Please note that all values here are machine-learned estimates of the indicated method's results, not actual calculations or measurements. Some random noise has been added.

According to surrogate DFT-HSE06, the Eb (neutral defects, isolated defects minus complex) for a copper substitutional on gallium complexed with vanadium in an interstitial position in gallium antimonide (GaSb) equals 1.6 eV.
As for Br on N's site next to Se on N's site in h-BN (P63/mmc), the association energy for neutral defects (positive if bound) with surrogate DFT-HSE06 comes out at 2.92 eV.
The surrogate DFT-HSE06 functional places the pairing energy (neutral pair from neutral constituents, energy released on pairing) for cobalt on the boron site neighboring niobium on the boron site (Co_{B}–Nb_{B}) in hexagonal BN at about 1.8 eV.
For reference, the surrogate DFT-HSE06 association energy (isolated defects minus complex) for neutral defects for Ba at the W position adjacent to Pd in an interstitial position (Ba_W–Pdᵢ) in 2H-WSe₂ (P6₃/mmc, #194) is about 1.7 eV.
The short answer is that the surrogate DFT-HSE06 association energy for neutral defects (energy released on pairing) for Au on Zn's site next to C on Zn's site in zinc-blende ZnS (F-43m) is 3.17 eV.
Within the surrogate DFT-HSE06 approximation, the association energy (isolated defects minus complex) for neutral pair from neutral constituents for P on O's site next to Zr on Si's site in HfSiO4 (I41/amd) takes the value 0.2 eV.
Going by surrogate DFT-HSE06, the binding energy Eb for neutral defects (> 0 is attractive) for a pair made of a substitutional In impurity at the Mg site and a substitutional Se impurity at the O site in B1 MgO should be about 0.05 eV.
With surrogate DFT-HSE06, the pairing energy (positive = bound) for neutral defects for a Se dopant on an O site next to interstitial Cl (Se(O)–Clᵢ) in HfSiO₄ (I4₁/amd) is 1.7 eV.
For interstitial S next to interstitial vanadium in α-quartz SiO2 (P3221), we find the surrogate DFT-HSE06 binding energy (positive if they attract) (between neutral defects) to be about 4.96 eV.
Surrogate DFT-HSE06 | Sc on Hf's site next to Si on O's site in HfO2 (Pca21) | binding energy (positive if they attract) (between neutral defects) | 1.5 eV
What does surrogate DFT-HSE06 give for the binding energy (positive if they attract) (between neutral defects) of interstitial H next to interstitial Nb in zinc-blende ZnS (F-43m)? 3.00 eV.
